Estimates, from a fitted model

ML-estimated C12 [GPa]:
V₀.₆La₀.₄IrGe₃: 90
Ge₀.₈₆In₀.₁₄O₁.₉₀₉: 80
CsRbCl2: 7.9
Co₀.₈₈Pd₀.₁₂: 140
Be₂Se₄Si: 41
CrCoPd: 130
La₀.₉₇TiSm₀.₀₃AgO₄: 110
Rb₂AgLaI₆: 11
CdCl: 20
Au₀.₉₅Mo₀.₀₅: 140
YC₃: 57
Ho₂PdAl₄Ge₂ (I4/mmm): 66
KAgSeO4: 31
V₀.₄Mo₀.₆: 150
Dy0.02Er0.98: 29
Co₀.₇₂FeGa₂.₂₈: 78
CaLiZr₂F₁₁: 34
Pt₀.₁₈₈₄Ti₀.₇₅₃₆Fe₁.₉₀₂Mo₀.₁₅₆: 120
NaF₀.₈₅N₀.₁₅: 25
Y₁.₂₄Nb₂.₇₆O₆.₉₁ (Fd-3m): 110
TiSiC₂: 110
Fe₀.₂₉Ni₀.₇₁: 150
K2NaSeCl7: 11
Pt₅Li₈: 70
Ba₀.₃Sr₀.₇: 9
LaGaY4O9: 90
Mn0.98Mg0.007Co0.003Ca0.01CO3: 100
MnBrF: 35
LaCo2: 74
Mn0.63Sn3.37: 34
CoCl: 29
Re₂.₈₉Si₃Mo₂.₁₁ (I4/mcm): 190